Estimated by a model fitted to DFT

Compound, Method, Remark, Work of separation [J/m²]
GaAs(111)B covered by YGa2(11-20), estimated r²SCAN+rVV10, this method failed a lab check: work of separation, 1.94
AlB2-type YSi2(10-10) covered by Mo3Si(110), estimated r²SCAN+rVV10, -, 4.76
tetragonal GeO2(100) covered by Li3Sb(100), estimated r²SCAN+rVV10, -, 1.2
BaZnF4(010) covered by PdAs2(110), estimated r²SCAN+rVV10, this method failed a lab check: work of separation, 0.46
Pm-3m TmTl(111) on R-3m PtTe(0001), estimated r²SCAN+rVV10, -, 1.86
SrSn(111) covered by NdPt2(110), estimated r²SCAN+rVV10, -, 2.05
VIr3(100) covered by HfC(100), estimated r²SCAN+rVV10, -, 4.04
P21 HfZrO4(001) [ferroelectric hafnia (100)] on Pcca BiGaO3(100), estimated r²SCAN+rVV10, -, 1.75